Estimates from a network trained on simulations for known or invented materials (not first-principles results):

MgB₇ (001) [Imma]/RuP₂ (101) [Pnnm] interface
functional: ML-r2SCAN+rVV10 with HSE06 band edges
valence offset (film less substrate): -0.56 eV

dibarium titanate (Ba₂TiO₄) (I4/mmm)
functional: ML-HSE06 with spin-orbit coupling where it matters, over all directions
mean electron mass: 0.65 m_e

Cr₄C (Cmce)
functional: ML-r²SCAN
plasma frequency: 1.72 eV

perovskite potassium metatantalate
functional: ML-B3LYP
remark: without LO-TO splitting
top optical phonon: 502 cm-1

Fm-3m BaO(100) on Fd-3m CoCr2O4(100)
functional: ML-r2SCAN+rVV10
remark: this method failed a lab check
work of separation: 1.57 J/m²

Sc2NiPdSb2 (Pm)
functional: ML-r²SCAN
bulk modulus: 107 GPa

crystalline Nb3WC4 on amorphous HfO2
functional: ML-r²SCAN
remark: a learned potential made the glass; this method failed a lab check
effective work function: 4.14 eV

CaTa2N4 (P21)
functional: ML-HSE06
remark: without LO-TO splitting
top optical phonon: 981 cm-1

Cu₆BeSe₂ (P4̄m2), beryllium diffusion via vacancies, ion charge: 3, path: the easiest
functional: ML-r2SCAN+rVV10 on a learned potential's paths
migration barrier: 0.96 eV

BaSiN₂ (P1̄)
functional: ML-r²SCAN
static permittivity: 16.6

InAs₀.₇₅P₀.₂₅/AlAs₀.₇₅Sb₀.₂₅ (substrate: In₀.₆₂₅Ga₀.₃₇₅P(001))
functional: ML-HSE06 + SOC
remark: this method failed a lab check
electron barrier from the first layer into the second: 0.69 eV

Lu₂BeSi (P2₁/m), (111) facet
functional: ML-r²SCAN
surface energy: 1.36 J/m2

Ni(001) on LaAlO3(10−10) (rhombohedral perovskite structure)
functional: ML-r2SCAN+rVV10
remark: this method failed a lab check
work of separation: 1.45 J/m²

melt-quenched amorphous Si–Sb–S (4 at.% Si, 8 at.% Sb and 88 at.% S)
functional: ML-r2SCAN+D3
remark: a learned potential made the glass
predicted gap without tail states: 2.10 eV

SeCl2 (R3m)
functional: ML-r2SCAN+rVV10
mean electron mass: 0.93 m_e

Ba₄RuO₆ (R3̄c), (112̄0) facet, from the bulk band edges
functional: ML-r²SCAN
ionization energy: 1.95 eV

CuMgMn3O8 (C2/m)
functional: ML-HSE06
predicted band gap: 2.70 eV

AuV₅Ru₂ (P4̄m2)
functional: ML-r²SCAN
plasma frequency: 3.32 eV

Er6Cr8Ga3Te20 (C2/m), (101) surface
functional: ML-r2SCAN+rVV10
surface energy: 0.60 J/m2

La4Mg3Ir2 (P2/m)
functional: ML-r²SCAN
energy of formation: -0.47 eV/atom

WCo/a-HfO₂
functional: ML-r²SCAN
remark: a learned potential made the glass
unrelaxed work of separation: 2.81 J/m²

melt-quenched amorphous InAlSnTeOx (In:Al:Sn:Te = 65:16:10:9)
functional: ML-r2SCAN+rVV10
remark: a learned potential made the glass
density: 6.25 g/cm³

YSn₃V₇WO₂₈ (P1)
functional: ML-HSE06
predicted band gap: 4.25 eV

Ca₄ZrCo₂IO₁₂ (P2₁/c), T = 300 K
functional: ML-r2SCAN+U
isotopically pure lattice thermal conductivity: 4.2 W/(m K)